These notes report only estimates from a machine-learned model of what the named methods would give, not calculations or measurements. Some random noise has been added.

For the segregation energy of one Sb atom in place of a host Si atom sitting between the PdSn₄ film and the Si(110) surface (remark: an idealized interface), ML-predicted r2SCAN meta-GGA yields about -1.2 eV.
Modelling substitutional As at the boundary between Si(100) and a film of PdGa₅ (relaxed from COD 1522867) (remark: an idealized interface) with ML-predicted r2SCAN meta-GGA, one finds that the segregation energy (dopant energy at the best interface site minus that inside the semiconductor) is -1.0 eV.
Entry for a single Ag interstitial located at the Si(100)/a-In₀.₉P₀.₁O₁.₆ boundary (remark: an idealized interface; a learned potential made the glass): ML-predicted r2SCAN meta-GGA interface segregation energy = -0.95 eV.
For the Zn-on-Si substitution at the Hf₂Au (relaxed from COD 1510176)/Si(110) interface (remark: an idealized interface), ML-predicted r2SCAN meta-GGA gives the segregation energy (minimum dopant energy over interface sites minus its energy within the semiconductor) as -1.39 eV.
The entry for substitutional Al on the Si site at the boundary between SiGe(100) and a film of ZrGe₂ (remark: an idealized interface) records the ML-predicted r2SCAN meta-GGA solute segregation energy (energy with the dopant at its preferred interface site less that with it in the semiconductor) as about -1.07 eV.
Q: What is the ML-predicted r2SCAN meta-GGA solute segregation energy (energy with the dopant at its preferred interface site less that with it in the semiconductor) for Yb₃Ge₅ on SiGe(100) with an interstitial Cu atom at the interface (remark: an idealized interface)? A: about -2.0 eV.
The value we adopt for the ML-predicted r2SCAN meta-GGA segregation energy of the Sn-on-Si substitution at the buried interface of Ta₂Ni-covered Si(111) (remark: an idealized interface) is about -0.2 eV.
For an extra Co atom between lattice sites at the interface that Si(110) forms with GdSi (remark: an idealized interface), the best-site segregation energy (interface minus semiconductor interior) expected from ML-predicted r2SCAN meta-GGA is -2.59 eV.
For the LaSi/Ge(110) interface with a single Sb atom replacing Ge (remark: an idealized interface), the segregation energy (negative when the best interface site is more stable than a site inside the semiconductor) expected from ML-predicted r2SCAN meta-GGA is -1.9 eV.
For a system consisting of Sn (white tin) on Ge(111) with one N atom in an interstitial position at the interface (remark: an idealized interface), the ML-predicted r2SCAN meta-GGA segregation energy (negative when the best interface site is more stable than a site inside the semiconductor) is -1.31 eV.
The energy of segregation (dopant at the optimal interface site minus dopant in the semiconductor) for one Ni atom in an interstitial position where Mg (hcp) meets Ge(100) (remark: an idealized interface), according to ML-predicted r2SCAN meta-GGA, is about -1.85 eV.
The segregation energy (final minus initial energy as the dopant leaves the semiconductor interior for the best interface site) that ML-predicted r2SCAN meta-GGA assigns to an extra Zn atom between lattice sites at an interface site in the a-Si₀.₇Ge₀.₃O₂/Si(100) stack (remark: an idealized interface; a learned potential made the glass) is -3.0 eV.
For an extra S atom between lattice sites at the plane of contact between IrSn₂ and Si(110) (remark: an idealized interface), we find the ML-predicted r2SCAN meta-GGA bulk-to-interface transfer energy (dopant energy at the best interface site minus that in the semiconductor) to be about -1.8 eV.
